Machine-learning estimates, not calculations

* Pnma PbBr2(001) on Fm-3m Na2S(111): ML-r²SCAN+rVV10 interface separation energy 0.47 J/m²
* Ni(111) on WSi2(110) (molybdenum disilicide structure): ML-r²SCAN+rVV10 (remark: this method has passed no lab check, and failed one on pairs that react) work of interfacial separation per unit area 4.5 J/m²
* β′-NbRu(111)/β-ZrMo2O8(20-1) stack: ML-r²SCAN+rVV10 (remark: this method failed a lab check: work of separation) interface separation energy 2.77 J/m²
* hexagonal LaZn5(0001)/cubic HfRu(100) stack: ML-r²SCAN+rVV10 interface separation energy 3.73 J/m²